Machine-learning estimates, not calculations

estimated r2SCAN+rVV10 run on Ti3Al (10-10) [P63/mmc]/SrS (100) [Fm-3m] (remark: this method failed a lab check: work of separation) finished: work of interfacial separation = 1.11 J/m²
estimated r2SCAN+rVV10 run on Na (100) [Im-3m]/GeTe (111) [Fm-3m] (remark: this method failed a lab check: work of separation) finished: work of interfacial separation = 0.9 J/m²
estimated r2SCAN+rVV10 run on Al (111) deposited on β-gallia-type Ga2O3 (010) (remark: this method failed a lab check: a work of adhesion's change between two substrates) finished: work of separation (WoS) = 2.19 J/m²
estimated r2SCAN+rVV10 run on Hf (0001) deposited on CaF2 (111) (remark: this method failed a lab check: a work of adhesion's change between two substrates) finished: work of separation (WoS) = 0.68 J/m²
estimated r2SCAN+rVV10 run on Cmcm TiSi2(021) on P63/mmc Tb(10-10) finished: work of interfacial separation = 3.22 J/m²
estimated r2SCAN+rVV10 run on VRh3 (100) [Pm-3m]/YZn (100) [Pm-3m] finished: work of interfacial separation = 4.04 J/m²
estimated r2SCAN+rVV10 run on P6222 NbGe2(10-10) on I4/mcm BaTe2(112) (remark: this method failed a lab check: work of separation) finished: work of interfacial separation = 1.59 J/m²
estimated r2SCAN+rVV10 run on Mo2C (010) [Pbcn]/NbIr (110) [P4/mmm] finished: work of interfacial separation = 5.05 J/m²
estimated r2SCAN+rVV10 run on TiSi (001) [Pnma]/Zr3AlN (010) [Cmcm] finished: work of interfacial separation = 3.04 J/m²
estimated r2SCAN+rVV10 run on NdSe (100) [Fm-3m]/Ru (10-11) [P63/mmc] finished: work of interfacial separation = 2.78 J/m²
estimated r2SCAN+rVV10 run on Hf2S (0001) [P63/mmc]/CrN (100) [Fm-3m] (remark: this method failed a lab check: work of separation) finished: work of interfacial separation = 3.23 J/m²
estimated r2SCAN+rVV10 run on Ti2AlN (0001) [P63/mmc]/Co2Si (001) [Pnma] finished: work of interfacial separation = 4.93 J/m²
estimated r2SCAN+rVV10 run on InPS4 (100) [I-4]/BeAl2O4 (100) [Pnma] finished: work of interfacial separation = 0.56 J/m²
estimated r2SCAN+rVV10 run on CoSi2 (110) [Fm-3m]/Ca3Ti2O7 (100) [Cmc21] (remark: this method failed a lab check: work of separation) finished: work of interfacial separation = 1.05 J/m²
estimated r2SCAN+rVV10 run on Hf3Ge2 (100) [P4/mbm]/GeS (001) [Pnma] (remark: this method failed a lab check: work of separation) finished: work of interfacial separation = 2.97 J/m²
estimated r2SCAN+rVV10 run on AuZn (100) [Pm-3m]/TaSe3 (001) [P21/m] finished: work of interfacial separation = 1.22 J/m²